Estimates, from a fitted model

# ML-estimated thermal conductivity k [W m⁻¹ K⁻¹]; ML-estimated atomic volume Ω [Å³/atom]; ML-estimated melting point T_m [kelvin]; ML-estimated formation enthalpy [eV/atom]; ML-estimated isotropic shear modulus [GPa]
RbNa2BO4 is 1.4 14.01 1048 -1.98 18
Al0.99Sm0.01VO4 is 4.2 11.75 1488 -2.81 64
MgCr2Se4 is 3.3 21.6 1541 -0.93 27
CaH4SeO6 is 1.4 10.94 712 -1.48 17
CsZn4P3O12 is 2.0 14.61 1246 -2.37 24
SrMg5P4 (P-3m1) is 4.7 21.8 1786 -1.00 41
Zn0.93Be0.07Se is 6.4 22.2 1647 -0.87 30
BaAl2GeSe6 is 0.69 26.6 1220 -1.16 19
Rb4Pb3Cl10 is 0.49 32.6 747 -1.68 8
Ba2CoNiF8 is 1.6 14.67 1280 -3.23 29
MnP3 is 10 14.45 1362 -0.35 100
EuMg2ZnSn2 is 4.3 25.0 1125 -0.48 31
Ho5Co2Sb is 1.3 23.9 1322 -0.52 29
Sb3Pt is 5.4 25.2 1195 -0.41 47
CsYW2O8 is 2.5 14.11 1597 -2.71 38
CaNiSb is 22 21.8 1397 -0.73 35